Surrogate-model predictions

When trigonal BaZnO2(01-12)/cubic CuI(100) is calculated with ML-r2SCAN+rVV10, the work of separation is 0.87 J/m². When Pm-3m YPt3(111) on P-3m1 CaI2(0001) is calculated with ML-r2SCAN+rVV10 (remark: this method failed a lab check: work of separation), the work of separation is 0.45 J/m². We ran ML-r2SCAN+rVV10 on Al(001)/V-terminated SrVO3(001) (remark: this method has passed no lab check, and failed one on pairs that react) and found that its work of separation is 1.59 J/m². When trigonal Sb2Te(0001)/hexagonal BN(0001) is calculated with ML-r2SCAN+rVV10 (remark: this method failed a lab check: work of separation), the work of separation is 0.27 J/m². We ran ML-r2SCAN+rVV10 on tetragonal TiSb2(101)/fcc Cu(111) and found that its work of separation is 2.15 J/m². When CoAl(110)/Nb2C(01−12) is calculated with ML-r2SCAN+rVV10 (remark: this method has passed no lab check, and failed one on pairs that react), the work of separation is 3.33 J/m². When hexagonal AuSn(10-11)/SiC(100) [F-43m] is calculated with ML-r2SCAN+rVV10 (remark: this method failed a lab check: work of separation), the work of separation is 3.35 J/m². We ran ML-r2SCAN+rVV10 on tetragonal KAgO(101)/rhombohedral Ga2O3(01-12) and found that its work of separation is 1.07 J/m². When tetragonal Mo5Ge3(101)/rhombohedral MgTiO3(01-12) is calculated with ML-r2SCAN+rVV10 (remark: this method failed a lab check: work of separation), the work of separation is 1.74 J/m². When orthorhombic InPO4(011)/tetragonal SnO(001) is calculated with ML-r2SCAN+rVV10, the work of separation is 0.73 J/m². When cubic Ar(100)/trigonal Hf2N2S(01-11) is calculated with ML-r2SCAN+rVV10, the work of separation is 0.17 J/m². When C49 ZrSi2(010)/cubic ZnS(100) is calculated with ML-r2SCAN+rVV10 (remark: this method failed a lab check: work of separation), the work of separation is 2.05 J/m².